ML-GW (G0W0 from r2SCAN) gives orthorhombic Cs1 Cu3 F24 K3 Rh1 (Cmc2_1) an estimated band gap of 2.79 eV.